Estimated by a model fitted to DFT

{"compound": "orthorhombic Nb5B6(010) on a bct In(101) substrate", "method": "estimated r2SCAN+rVV10", "work of separation [J/m²]": 2.92}
{"compound": "cubic GaSb(111)B on a hexagonal Na3P(0001) substrate", "method": "estimated r2SCAN+rVV10", "work of separation [J/m²]": 1.07}
{"compound": "hexagonal Ru(0001) on a hexagonal NaO(0001) substrate", "method": "estimated r2SCAN+rVV10", "remark": "this method failed a lab check: work of separation", "work of separation [J/m²]": 1.57}
{"compound": "cubic Fe(110) on an inverse perovskite Ti3AlN(111) substrate", "method": "estimated r2SCAN+rVV10", "work of separation [J/m²]": 5.07}
{"compound": "tetragonal WSi2(110) on a hexagonal LaZn5(0001) substrate", "method": "estimated r2SCAN+rVV10", "work of separation [J/m²]": 3.17}
{"compound": "cubic K2Se(111) on an orthorhombic MoO3(100) substrate", "method": "estimated r2SCAN+rVV10", "work of separation [J/m²]": 0.44}
{"compound": "hexagonal LaBr3(10-10) on a tetragonal LaCuOSe(100) substrate", "method": "estimated r2SCAN+rVV10", "work of separation [J/m²]": 0.41}
{"compound": "cubic CoGa(111) on a cubic K2PtCl6(111) substrate", "method": "estimated r2SCAN+rVV10", "remark": "this method failed a lab check: work of separation", "work of separation [J/m²]": 1.4}
{"compound": "spinel MgSc2S4(110) on an orthorhombic Sr2SnS4(100) substrate", "method": "estimated r2SCAN+rVV10", "work of separation [J/m²]": 1.15}
{"compound": "hexagonal Cr2AlC(0001) on a tetragonal Pt2Si(100) substrate", "method": "estimated r2SCAN+rVV10", "work of separation [J/m²]": 4.36}
{"compound": "I-43d Cu15Si4(100) on P4132 Mo3Al2C(100)", "method": "estimated r2SCAN+rVV10", "work of separation [J/m²]": 3.65}
{"compound": "orthorhombic CaNb2O4(010) on a rhombohedral CuInO2(01-12) substrate", "method": "estimated r2SCAN+rVV10", "work of separation [J/m²]": 1.3}